At the ML-DFT (r2SCAN) level, LaAlRh (space group Imma) shows a reflectance (550 nm) of 51.9 %.
According to ML-DFT (r2SCAN), Ca2InMg3 (space group Fmmm, No. 69) has a reflectance (550 nm) of 66.9 %.
At the ML-DFT (r2SCAN) level, SrAl2Si2 (space group I4/mmm, No. 139) shows a reflectance (550 nm) of 50.8 %.
At the ML-DFT (r2SCAN) level, ScAg8Cu2 (space group C2/m) shows a reflectance (550 nm) of 68.2 %.
According to ML-DFT (r2SCAN), HfVZn4 (space group F-43m, No. 216) has a reflectance (550 nm) of 55.3 %.
According to ML-DFT (r2SCAN), ZrTi4Ir5 (space group P4/mmm) has a reflectance (550 nm) of 55.3 %.
According to ML-DFT (r2SCAN), Zr14Sc4Sn3N19 (space group P63mc) has a reflectance (550 nm) of 52.2 %.
According to ML-DFT (r2SCAN), Ca3Pd7Al2 (space group R-3m, No. 166) has a reflectance (550 nm) of 59.6 %.
According to ML-DFT (r2SCAN), Rb3LiMgCdF9 (space group P-1, No. 2) has a reflectance (550 nm) of 5.0 %.
At the ML-DFT (r2SCAN) level, HfAuPa2 (space group F-43m) shows a reflectance (550 nm) of 65.0 %.
At the ML-DFT (r2SCAN) level, Ba3Pt4Al7 (space group C2/m, No. 12) shows a reflectance (550 nm) of 54.8 %.
At the ML-DFT (r2SCAN) level, Sc2CoCuSn2 (space group P3m1, No. 156) shows a reflectance (550 nm) of 49.5 %.
At the ML-DFT (r2SCAN) level, ZrP2Ga5 (space group I4/mmm, No. 139) shows a reflectance (550 nm) of 64.6 %.
At the ML-DFT (r2SCAN) level, Rh2HfGa (space group I4/mmm) shows a reflectance (550 nm) of 47.3 %.
According to ML-DFT (r2SCAN), CaAg4Zn2 (space group Immm, No. 71) has a reflectance (550 nm) of 80.7 %.
At the ML-DFT (r2SCAN) level, Y3Mg3CaIr2 (space group P-62m, No. 189) shows a reflectance (550 nm) of 55.5 %.